Surrogate-model predictions

Compound, Functional, Remark, Result
InGaSb2(112) [P-4m2] [zincblende (110)] grown on ZrO2(100) [P42/nmc], ML-r²SCAN+rVV10, -, work of interfacial separation 0.73 J/m^2
Al3Sc(111) deposited on Y2Si2O7(110) (thortveitite structure), ML-r²SCAN+rVV10, this method failed a lab check: a work of adhesion's change between two substrates, work of separation (WoS) 1.12 J/m^2
Sr(111) deposited on BaO-terminated BaTiO3(001) (cubic perovskite structure), ML-r²SCAN+rVV10, this method failed a lab check: a work of adhesion's change between two substrates, work of separation (WoS) 0.44 J/m^2
Ga(010) on Li2CO3(001) (zabuyelite structure), ML-r²SCAN+rVV10, this method failed a lab check: a work of adhesion's change between two substrates, work of separation (WoS) 0.28 J/m^2
Pm-3m NbO(110) on Fm-3m TbTe(100), ML-r²SCAN+rVV10, -, work of interfacial separation 1.45 J/m^2
MgTe2O5(001) [Pbcn] grown on HfO2(110) [Pca21], ML-r²SCAN+rVV10, -, work of interfacial separation 0.99 J/m^2
Pt2Si(100) [I4/mmm] grown on CoB(001) [Pnma], ML-r²SCAN+rVV10, -, work of interfacial separation 3.7 J/m^2
NiMnSb(110) [F-43m] grown on Bi2O2Se(103) [I4/mmm], ML-r²SCAN+rVV10, this method failed a lab check: work of separation, work of interfacial separation 1.33 J/m^2
I-42d ZnCN2(110) on P4/nmm SmSF(001), ML-r²SCAN+rVV10, -, work of interfacial separation 0.43 J/m^2
RuSi(100) [P213] grown on CdTe(100) [F-43m], ML-r²SCAN+rVV10, -, work of interfacial separation 1.28 J/m^2
Fe2B(101) [I4/mcm] grown on Pt(111) [Fm-3m], ML-r²SCAN+rVV10, -, work of interfacial separation 4.47 J/m^2
Ni3Sn4(001) [C2/m] grown on TiIr3(100) [Pm-3m], ML-r²SCAN+rVV10, -, work of interfacial separation 3.85 J/m^2
PtIn2(110) [Fm-3m] grown on Pd3S(001) [Cmcm], ML-r²SCAN+rVV10, -, work of interfacial separation 2.44 J/m^2
NdPt2(100) [Fd-3m] grown on Co2FeAl(100) [Fm-3m], ML-r²SCAN+rVV10, -, work of interfacial separation 3.81 J/m^2
NbGa3(001) [I4/mmm] grown on Y2C3(100) [I-43d], ML-r²SCAN+rVV10, -, work of interfacial separation 2.08 J/m^2
P42/mnm Ti2N(210) on I4/mcm Mo2B(211), ML-r²SCAN+rVV10, -, work of interfacial separation 4.28 J/m^2
Pd3Sn(100) [Pm-3m] grown on As2S3(010) [P21/c], ML-r²SCAN+rVV10, this method failed a lab check: work of separation, work of interfacial separation 1.41 J/m^2
RuAl(110) [Pm-3m] grown on LaB6(111) [Pm-3m], ML-r²SCAN+rVV10, -, work of interfacial separation 2.73 J/m^2
TiRe(110) [Pm-3m] grown on PdAs2(110) [Pa-3], ML-r²SCAN+rVV10, -, work of interfacial separation 3.57 J/m^2
MgPd(100) [Pm-3m] grown on TiGe2(111) [Fddd], ML-r²SCAN+rVV10, -, work of interfacial separation 2.81 J/m^2
TiC(100) [Fm-3m] grown on Ca4As2O(001) [I4/mmm], ML-r²SCAN+rVV10, this method failed a lab check: work of separation, work of interfacial separation 0.8 J/m^2
BaSi2O5(100) [Pnma] grown on Li3Sb(111) [Fm-3m], ML-r²SCAN+rVV10, -, work of interfacial separation 0.92 J/m^2
TiH2(101) [I4/mmm] grown on MoS2(0001) [P63/mmc], ML-r²SCAN+rVV10, this method failed a lab check: work of separation, work of interfacial separation 1.26 J/m^2
F-43m BeSe(111)A on Fm-3m Rb2PtCl6(111), ML-r²SCAN+rVV10, -, work of interfacial separation 0.7 J/m^2